Calculated results with some random noise added

* bixbyite In2O3, nearest-neighbor pair of an extra, interstitial O atom and a Si atom occupying an In site: approximate HSE06 binding energy (positive if they attract) (Si_In(+1) + O_i(+2) → Si_In–O_i(+3)) -0.54 eV
* α-SnO (P4/nmm), F on O's site next to N on O's site: approximate HSE06 defect-pair binding energy for F_O(+1) + N_O(-1) → F_O–N_O(0) 0.51 eV
* hexagonal La2O3, Ge on the La sublattice directly beside the O interstitial: approximate HSE06 (remark: some electrons of Ge_La–O_i(-5) may be the host's own; the host may rearrange around Ge_La–O_i(-5)) complex binding energy for total charge -5 -0.26 eV
* HfZrO4 (Pc), complex of Mg at a Hf site and Ti replacing a Hf atom, an ordered alloy: approximate HSE06 binding energy (positive if they attract) (Mg_Hf(-2) + Ti_Hf(-2) → Mg_Hf–Ti_Hf(-4)) -0.88 eV
* fluorite CaF2, complex of interstitial F and a F_i interstitial: approximate HSE06 neutral-state association energy -0.02 eV
* wurtzite AlN, complex of C at a N site and a vacancy on the Al site: approximate HSE06 (remark: C_N–v_Al(0) can rearrange into a lower defect; C_N–v_Al can rearrange into a lower defect; v_Al can rearrange into a lower defect) binding energy (positive if they attract) (between neutral defects) 2.19 eV
* monoclinic ZrO2, nearest-neighbor pair of a V_O vacancy and La in place of one Zr atom: approximate HSE06 complex binding energy for total charge -2 0.26 eV
* β-Si3N4, P_Si-V_N pair: approximate HSE06 (remark: P_Si–v_N can rearrange into a lower defect) defect-pair binding energy for P_Si(+1) + v_N(+1) → P_Si–v_N(+2) 0.06 eV
* cubic Y2O3 (Ia-3), complex of Si substituting for Y and Si on the Y site: approximate HSE06 (remark: the host may rearrange around Si_Y–Si_Y(+4)) stabilization energy of the pair in Si_Y(+2) + Si_Y(+2) → Si_Y–Si_Y(+4) 0.52 eV
* low quartz (SiO2), complex of the O interstitial and the Ge_Si substitutional defect at nearest-neighbour separation: approximate HSE06 binding energy, neutral complex from neutral partners 0.36 eV
* hafnon, HfSiO4, substitutional F on the O site adjacent to the Si monovacancy: approximate HSE06 (remark: the host may rearrange around F_O–v_Si(0); F_O–v_Si can rearrange into a lower defect; v_Si(0) can rearrange into a lower defect; v_Si can rearrange into a lower defect) binding energy in the neutral charge state 6.78 eV
* zinc-blende InP (F-43m), C on P's site next to C on P's site: approximate HSE06 Fermi-level-dependent binding energy at the valence band's top 2.76 eV
* wurtzite ZnO (P63mc), nearest-neighbour configuration of N occupying one O site and H at an interstitial site: approximate HSE06 neutral binding energy 2.72 eV
* monoclinic HfO2, In on Hf's site next to interstitial F: approximate HSE06 (remark: In_Hf–F_i(0) can rearrange into a lower defect; the host may rearrange around In_Hf–F_i(0); In_Hf–F_i can rearrange into a lower defect; the host may rearrange around F_i(0); F_i can rearrange into a lower defect) association energy for In_Hf(0) + F_i(0) → In_Hf–F_i(0) 1.92 eV
* zinc-blende CdTe (F-43m), gallium substituting for cadmium paired with substitutional gallium on the cadmium sublattice: approximate HSE06 binding energy associated with Ga_Cd(+1) + Ga_Cd(+1) + 2 e⁻ → Ga_Cd–Ga_Cd(0) -0.07 eV
* 4H-SiC, nearest-neighbor pair of substitutional Mg on the Si sublattice and a Ga_Si substitution: approximate HSE06 binding energy for all-neutral constituents 0.76 eV
* diamond (C), nearest-neighbour configuration of a single H interstitial and Al occupying one C site: approximate HSE06 binding energy, neutral complex from neutral partners 3.11 eV
* bulk hexagonal BN, V_B-V_N pair: approximate HSE06 (remark: the host may rearrange around v_B–v_N(+1); v_B can rearrange into a lower defect) binding energy (positive if they attract) (v_B(0) + v_N(+1) → v_B–v_N(+1)) 3.39 eV
* β-Ga2O3, Cl on O's site next to S on O's site: approximate HSE06 binding energy for all-neutral constituents 0.63 eV
* zinc-blende GaAs, Be occupying one Ga site with Si substituting for Ga as its nearest neighbour: approximate HSE06 binding energy (positive if they attract) (Be_Ga(-1) + Si_Ga(+1) → Be_Ga–Si_Ga(0)) 0.41 eV
* bulk 2H-MoS2, selenium substituting for sulfur paired with a V_Mo vacancy: approximate HSE06 defect-pair binding energy for Se_S(0) + v_Mo(0) → Se_S–v_Mo(0) -0.13 eV
* c-Si, As_Si-N_Si pair: approximate HSE06 binding energy (positive if they attract) (Fermi level at the conduction band's bottom) 1.37 eV
* wurtzite GaN, Cd on Ga's site next to interstitial Li: approximate HSE06 charge-neutral pair binding energy 3.56 eV
* bixbyite Sc2O3, O vacancy paired with the O vacancy: approximate HSE06 fixed-charge binding energy for v_O(-1) + v_O(0) → v_O–v_O(-1) 0.35 eV
* germanium, N substituting for Ge with Sn substituting for Ge as its nearest neighbour: approximate HSE06 binding energy (positive if they attract) (N_Ge(+1) + Sn_Ge(0) → N_Ge–Sn_Ge(+1)) 0.59 eV